Neither calculated nor measured, every value below is a machine-learned model's estimate of what the named method would find. Some random noise has been added.

According to estimated HSE, the E_bind (neutral pair from neutral constituents, > 0 is attractive) for a vacancy of Zn next to C on Se's site in zinc-blende ZnSe (F-43m) equals 0.7 eV.
The estimated HSE value of the pair binding energy (energy of the isolated neutral defects minus that of the neutral pair) for Si at a site normally held by W with an added Pd atom on top of the layer as its nearest neighbour in WSe₂ monolayer is 2.72 eV.
Here the pair binding energy (energy of the isolated neutral defects minus that of the neutral pair) for a single Zn adatom paired with the Al-on-W substitution at nearest-neighbour distance in WS₂ monolayer is given by estimated HSE as about 2.3 eV.
As for As$_\text{Se}$–Si$_\text{Se}$ in 2H-WSe$_{2}$ (P6$_{3}$/mmc), the binding energy (positive if they attract) (between neutral defects) with estimated HSE comes out at about 0.4 eV.
The entry for a vacancy of O next to Ni on Hf's site in HfO2 (Pca21) records the estimated HSE binding energy (positive if they attract) (between neutral defects) as 5.0 eV.
For reference, the estimated HSE E_bind for neutral pair from neutral constituents (positive if bound) for the Ni interstitial adjacent to a Nb dopant on a W site (Ni_i–Nb_W) in 2H-tungsten diselenide is about 1.5 eV.
For a system consisting of the complex formed by a calcium dopant on an yttrium site and a tungsten interstitial defect (Ca<sub>Y</sub>–W<sub>i</sub>) in cubic Y<sub>2</sub>O<sub>3</sub>, the estimated HSE binding energy (positive if they attract) (between neutral defects) is 4.57 eV.
The estimated HSE prediction for the association energy (positive means attraction) for neutral pair from neutral constituents of the complex formed by Ru at an interstitial site and Mo at an interstitial site in cubic cadmium telluride is 3.3 eV.
The value we adopt for the estimated HSE binding energy (> 0 is attractive) for neutral pair from neutral constituents of a fluorine–silicon defect pair (F_N–Si_N) in h-BN is 4.43 eV.
For a pair made of a H dopant on an O site and Al in an interstitial position ($\mathrm{H_{O}}$–$\mathrm{Al_{i}}$) in ZrSiO$_{4}$ (I4$_{1}$/amd, #141), the association energy (positive means attraction) for neutral pair from neutral constituents at the estimated HSE level of theory is 1.1 eV.
Estimated HSE predicts the binding energy E_b (neutral pair from neutral constituents, positive means attraction) for the complex formed by Al incorporated on the Ga sublattice and Hf incorporated on the Ga sublattice in zincblende gallium arsenide to be about 0.5 eV.
For the binding energy of the complex (energy cost of separating the pair) for neutral pair from neutral constituents for the La$_{\mathrm{Al}}$–Mo$_{\mathrm{Al}}$ complex in AlN, the estimated HSE value is 0.7 eV.
